Formula; Symmetry; Case; Theory; Remark; Result
Si6TeAs6W4Se7; C2, #5; -; ML-hybrid DFT (HSE06); -; predicted least direct gap 1.52 eV
NiPtBe2; Fm-3m, #225; -; ML-DFT (r2SCAN); -; permittivity at 633 nm (ε2) 16.7
Ta2Co/ZnO (0001) metal-semiconductor junction; -; -; ML-r2SCAN with HSE06 band edges; this method failed a lab check; hole barrier 3.22 eV
K3SmSi2O7; P63/mcm; -; ML-r2SCAN+U; -; Poisson ratio 0.285
LuMg2; Imma, #74; -; ML-DFT (r2SCAN); -; daylight through a 10 nm film 35.5 %
Fe7Sn4Ga; P-1, #2; -; ML-DFT (r2SCAN); -; log moment slope with log volume 0.77
Ba3TiSe5; I4/mcm, #140; at 300 K; ML-r2SCAN+rVV10; -; heat capacity weighted anharmonic linewidth percent of frequency 4.20
PtInAl2; P4/mmm, #123; -; ML-DFT (r2SCAN); -; interband ε2 (0.5 eV) 46
Cd2Ge; P4/nmm, #129; -; ML-DFT (r2SCAN); -; unscreened plasma energy of free electrons 5.52 eV
YSc(BO3)2; R-3; -; ML-DFT (r2SCAN); -; highest longitudinal phonon frequency at gamma 1388 cm-1
NaMgF5; C2/c, #15; -; ML-DFT (r2SCAN); -; electron mass (along c) 2.76 m_e
Li4PtHfO6; C2, #5; at 300 K; ML-DFT (r2SCAN); -; heat capacity weighted anharmonic linewidth percent of frequency 6.02
Pb7Mn2Si6O21; R-3; -; ML-DFT (r2SCAN); -; predicted gap slope with log volume 2.74 eV
Sr2Cu4Zn3Al; P-4m2, #115; -; ML-DFT (r2SCAN); -; elastic constant (C12) 34 GPa
Y6Ti2MnNi3O18; I-4, #82; -; ML-r2SCAN+rVV10; -; magnetisation 0.095 T
LiPuH2Cl8; P-1, #2; -; ML-r2SCAN+rVV10; -; distance to the next conduction band of its spin 0.07 eV
C30H26Fe3N4O10; P-1; -; ML-r2SCAN+rVV10; -; distance to the next valence band of its spin 0.029 eV
TiFe2Y2; R-3c, #167; -; ML-DFT (r2SCAN); -; interband ε2 (1 eV) 32.1
Zn2Sn2As3P; Immm, #71; -; ML-DFT (r2SCAN); -; vibrational free energy (200 K) 5.3 meV/atom
CaBe2Ge2; P4/nmm; -; ML-DFT (r2SCAN); -; volume 16.1 Å³/atom
RbNa2PS4; I-42m, #121; -; ML-DFT (r2SCAN); -; hole mass (in the ab plane) 2.06 m_e
SrZnRh2; Cmcm; -; ML-DFT (r2SCAN); -; lowest plasmon 9.5 eV
FCaCu3Ru3S12; R-3, #148; -; ML-r2SCAN+U; -; magnetisation 0.022 T
Pd2PbBi; Cmc21; -; ML-DFT (r2SCAN); -; resistivity times mean free path along worst axis 24.4 ×10⁻¹⁶ Ω m²
K2AuAs; Cmcm; Sr on K's site; ML-hybrid DFT (HSE06); further charges may be stable; transition level below conduction band (+1/0) 0.02 eV
Ni5Al4; I4/mmm, #139; -; ML-DFT (r2SCAN); -; size of the spin polarisation at Fermi level 4.6 %
Sc2Ni3RuSn4; P-4m2; -; ML-DFT (r2SCAN); -; interband ε2 (1.5 eV) 24.0
rhombohedral Ni3C (01-12)/orthorhombic SrIn2O4 (100) junction; -; -; ML-r2SCAN+rVV10; -; shortest distance across 1.85 Å
CuV3(PO4)4; Pm, #6; -; ML-r2SCAN+U; -; Young's modulus 115 GPa
Zn5Co6Rh9; Pm, #6; -; ML-DFT (r2SCAN); -; vibrational free energy (200 K) 10.2 meV/atom
Ag2ZnSiTe2Se2; C2, #5; -; ML-r2SCAN+rVV10; -; highest phonon frequency 408 cm-1
Cr2SeS2; C2/m, #12; -; ML-DFT (r2SCAN); -; longitudinal sound speed 5.50 km/s